HfGe2Mo2H2W2C (Pbam) by ML-DFT-r2SCAN => formation enthalpy -0.21 eV per atom
BiSbTe3 (P2/m), substitutional F on the Te site, defect formation energy minimized over growth conditions by ML-r2SCAN+rVV10 with HSE06 band edges (remark: further charges may be stable) => defect formation energy E^f for a mid-gap Fermi level 1.09 eV
Ba3Al3P5 (R-3c) by ML-r2SCAN+rVV10 (remark: without LO-TO splitting) => top zone-centre optical mode 460 cm^-1
Sc4ZnAuCu2 (R3) by ML-DFT-r2SCAN => bare plasma frequency ωpl 3.42 eV
amorphous Sb53Al32La10Y5 oxynitride with 6% N by an ML model of a learned potential => ρ_mass 4.66 g/cm3
Os(0001)/TiO2(101) (anatase type) by ML-r2SCAN+rVV10 (remark: this method failed a lab check) => ideal work of separation 1.16 J m-2
non-crystalline P0.57B0.22Si0.21O2.175 by ML-DFT-r2SCAN (remark: a learned potential made the glass) => static dielectric constant ε0 4.46
SrY8Ga4Ag6Pt4 (R-3m) by ML-DFT-r2SCAN => bare plasma frequency ωpl 2.59 eV
CsLuBi2Se5 (Pnma), (001) face by ML-r2SCAN+rVV10 => E_vac − E_VBM 5.40 eV
InAlSb2 (R3m), substitutional Zn on the In site, defect formation energy minimized over growth conditions by ML-r2SCAN+rVV10 with HSE06 band edges (remark: further charges may be stable) => defect formation energy E^f for a mid-gap Fermi level -0.21 eV
LaBi7Ti16O44 (P1) by ML-DFT-HSE06 => predicted bandgap energy 3.72 eV
non-crystalline hafnium aluminum oxynitride (Al/(Hf+Al) = 0.19, N/(N+O) = 0.49) by ML-r2SCAN+rVV10 (remark: a learned potential made the glass) => ΔEf -2.63 eV per atom
Nd3Zr7Sn4 (C2/m), (20-1) surface by ML-DFT-r2SCAN => surface formation energy 1.23 J m-2
Sn2SiO6 (P6_322), O monovacancy, defect formation energy minimized over growth conditions by ML-r2SCAN with HSE06 band edges (remark: further charges may be stable) => defect formation energy E^f for a mid-gap Fermi level 0.03 eV
Pb(111)/ilmenite-structured ZnTiO3(0001) by ML-r2SCAN+rVV10 (remark: this method failed a lab check) => ideal work of separation 0.66 J m-2
W5B6 (P6_3/mcm), (11-22) face by ML-r2SCAN+rVV10 => vacuum work function 4.79 eV